A fitted model's guesses:

a-Ge0.8Nb0.2Te2.1 on top of gallium nitride
functional: ML-r²SCAN with hybrid band edges
remark: a learned potential made the glass; this method failed a lab check
conduction-edge offset (Ge0.8Nb0.2Te2.1 relative to GaN): 0.7 eV

interface between Yb3Si5 and zinc oxide (0001)
functional: ML-DFT-r2SCAN
interfacial energy: -3.4 J m-2

Ba2ThSc2Mn9 [R-3m], (11-26)-oriented surface
functional: ML-DFT-r2SCAN
WF: 2.9 eV

hafnium carbide (100) contact on ScAlCO(01-12)
functional: ML-r²SCAN+rVV10 with HSE06 band edges
remark: this method failed a lab check
electron injection barrier: 0.8 eV

Cs2S3 [Cmc21], S on Cs's site
functional: ML-DFT-HSE06
remark: further charges may be stable
E(+1/0) - E_VBM: 0.6 eV

Ba0.5Ca0.5Hf0.25Sn0.75O3–potassium niobate heterointerface grown on Ba0.5Pb0.5TiO3(001)
functional: an ML model of a dielectric-dependent hybrid with spin–orbit coupling
remark: this method failed a lab check
valence band discontinuity ΔE_v (positive if higher in Ba0.5Ca0.5Hf0.25Sn0.75O3): -0.6 eV

La4Nb3Al9ZnFe6Co [P4/mmm]
functional: ML-DFT-r2SCAN
predicted bandgap: 0.0 eV

zinc(10-10)–1L-Bi2Te3 interface
functional: ML-r²SCAN+rVV10
energy per unit area to separate the interface into unrelaxed slabs: 0.4 J m-2